Surrogate-model predictions

film of TiSi2(001) (Fddd) on hexagonal SrIn2P2(0001) / ML-estimated r2SCAN+rVV10 (remark: this method failed a lab check: work of separation) / interface separation energy: 1.85 J m-2
film of cubic Fe3Al(100) on rhombohedral RbHoS2(0001) / ML-estimated r2SCAN+rVV10 (remark: this method failed a lab check: work of separation) / interface separation energy: 0.29 J m-2
film of rhombohedral NiS(11-20) on tetragonal LaOCl(001) / ML-estimated r2SCAN+rVV10 (remark: this method failed a lab check: work of separation) / interface separation energy: 0.29 J m-2
film of orthorhombic ScGe2(001) on rhombohedral Sr3V2O8(01-12) / ML-estimated r2SCAN+rVV10 (remark: this method failed a lab check: work of separation) / interface separation energy: 1.08 J m-2
film of cubic PtAl(111) on hexagonal AlTi4N3(0001) / ML-estimated r2SCAN+rVV10 / interface separation energy: 4.63 J m-2
Fm-3m SrF2(111) on P-3m1 CaO2H2(0001) / ML-estimated r2SCAN+rVV10 / interface separation energy: 0.42 J m-2
CoAl(110)/Y2SiO5(−111) interface / ML-estimated r2SCAN+rVV10 (remark: this method failed a lab check: a work of adhesion's change between two substrates) / work of interfacial separation per unit area: 1.12 J m-2
film of tetragonal InBi(001) on hexagonal C(0001) / ML-estimated r2SCAN+rVV10 / interface separation energy: 0.3 J m-2
film of orthorhombic PtGe(011) on orthorhombic Ti2Se(010) / ML-estimated r2SCAN+rVV10 / interface separation energy: 2.89 J m-2
film of cubic HfRu(111) on cubic Rh2P(110) / ML-estimated r2SCAN+rVV10 / interface separation energy: 4.19 J m-2
film of cubic ScAs(100) on rhombohedral Ba3V2O8(01-12) / ML-estimated r2SCAN+rVV10 (remark: this method failed a lab check: work of separation) / interface separation energy: 0.85 J m-2
film of cubic Na3OCl(100) on cubic Xe(110) / ML-estimated r2SCAN+rVV10 / interface separation energy: 0.16 J m-2
film of cubic KCl(100) on tetragonal Sr3Ti2O7(001) / ML-estimated r2SCAN+rVV10 / interface separation energy: 0.36 J m-2
film of cubic TiC(100) on hexagonal CaAgAs(10-10) / ML-estimated r2SCAN+rVV10 (remark: this method failed a lab check: work of separation) / interface separation energy: 1.44 J m-2
film of hexagonal V2AlC(0001) on cubic FeNi3(110) / ML-estimated r2SCAN+rVV10 / interface separation energy: 5.54 J m-2
film of hexagonal Li3N(10-10) on hexagonal CdS(10-10) / ML-estimated r2SCAN+rVV10 / interface separation energy: 1.06 J m-2
film of cubic Ag(100) on hexagonal Al5C3N(0001) / ML-estimated r2SCAN+rVV10 (remark: this method failed a lab check: work of separation) / interface separation energy: 1.34 J m-2
Sr(001) on CaMoO4(001) (scheelite structure) / ML-estimated r2SCAN+rVV10 (remark: this method failed a lab check: a work of adhesion's change between two substrates) / work of interfacial separation per unit area: 1.05 J m-2
film of hexagonal NbB2(0001) on rhombohedral NiS(11-20) / ML-estimated r2SCAN+rVV10 / interface separation energy: 3.85 J m-2
film of cubic VFeSb(100) on tetragonal CaHCl(001) / ML-estimated r2SCAN+rVV10 / interface separation energy: 0.49 J m-2
film of cubic Rh(100) on tetragonal AgGaTe2(110) / ML-estimated r2SCAN+rVV10 (remark: this method failed a lab check: work of separation) / interface separation energy: 2.68 J m-2
P6/mmm YSi2(11-20) on I-42d CuGaSe2(101) / ML-estimated r2SCAN+rVV10 (remark: this method failed a lab check: work of separation) / interface separation energy: 0.94 J m-2
film of tetragonal BaHCl(001) on cubic MgSe2(110) / ML-estimated r2SCAN+rVV10 / interface separation energy: 0.36 J m-2
film of hexagonal ScB2(11-20) on tetragonal Ag4SiO4(111) / ML-estimated r2SCAN+rVV10 (remark: this method failed a lab check: work of separation) / interface separation energy: 3.14 J m-2
film of cubic C(100) on orthorhombic SrBi2Ta2O9(100) / ML-estimated r2SCAN+rVV10 / interface separation energy: 3.93 J m-2
film of hexagonal YB2(10-11) on cubic PtAl(100) / ML-estimated r2SCAN+rVV10 / interface separation energy: 3.07 J m-2
film of TaN(10-10) (P-6m2) on cubic KMgF3(100) / ML-estimated r2SCAN+rVV10 (remark: this method failed a lab check: work of separation) / interface separation energy: 1.11 J m-2
film of cubic Sr3BiN(110) on tetragonal NiSi3P4(102) / ML-estimated r2SCAN+rVV10 / interface separation energy: 1.18 J m-2
Fd-3m Pd13Te3(111) on P-3c1 Mg4Nb2O9(0001) / ML-estimated r2SCAN+rVV10 (remark: this method failed a lab check: work of separation) / interface separation energy: 1.2 J m-2
film of hexagonal Pt2Si3(0001) on orthorhombic CoB(001) / ML-estimated r2SCAN+rVV10 / interface separation energy: 3.47 J m-2
film of GaSe(0001) (P-6m2) on orthorhombic BaBr2(001) / ML-estimated r2SCAN+rVV10 / interface separation energy: 0.24 J m-2
film of tetragonal Mo2B(101) on orthorhombic Y3Ge4(001) / ML-estimated r2SCAN+rVV10 / interface separation energy: 3.46 J m-2